## monoclinic Hf8Sr8Se3S21 (space group Cc)
ML-DFT-r2SCAN results
effective hole mass: 1.44 m_e

## Cr2FeN3 (space group I4/mmm), (001) surface
ML-DFT-r2SCAN results
NH3 adsorption energy (r2SCAN): -0.77 eV

## tetragonal TiZr5Ni6O18 (space group P4/nmm)
ML-DFT-r2SCAN results
electronic dielectric constant: 5.39

## melt-quenched amorphous Ga38.3Y2.1Al1.2O50.2N8.2
ML-DFT-r2SCAN results
remark: a learned potential made the glass
energy of formation: -2.10 eV atom⁻¹